| Formula | Space group | Case | Method | Remark | Result |
|---|---|---|---|---|---|
| Ag2Al2SeO3 | No. 5 | O_Al | ML-HSE06 | further charges may be stable | charge-state transition level (0/-1) referenced to the VBM 1.33 eV |
| CdMnSe2 | No. 156 | 300 K | ML-r²SCAN | - | isotope-pure lattice thermal conductivity (LTC) 5.9 W m⁻¹ K⁻¹ |
| SiAlOxNy glass (Si:Al = 52:48, O:N = 57:43) | - | - | ML-r²SCAN with HSE06's shift | a learned potential made the glass; this method failed a lab check | estimated Tauc gap 5.16 eV |
| elemental chromium | No. 229 | calcium dissolved at low concentration | ML-r²SCAN | - | solution energy relative to the elemental solute 3.74 eV |
| Ba2Li2H9PtClO9 | No. 2 | - | ML-HSE06 | - | estimated band-gap energy 4.62 eV |
| bcc nickel | - | cerium dissolved at low concentration | ML-r²SCAN | - | solution energy relative to the elemental solute 1.15 eV |
| gamma-dicalcium germanate | - | Mg_Ca | ML-HSE06 | further charges may be stable | charge-state transition level (0/-1) referenced to the VBM 5.49 eV |
| lithium triniobate | No. 14 | - | ML-DD-r²SCANH with spin-orbit coupling | - | estimated band-gap energy 5.25 eV |